ML-r2SCAN+rVV10 with HSE06 band edges predicts that Pd(001) on Nb2O5(110) (B-type pentoxide structure) has an n-type Schottky barrier of 1.57 eV.

ML-PBEsol gives BaV8O16 [P2/m] a modulus of rigidity of 73 GPa.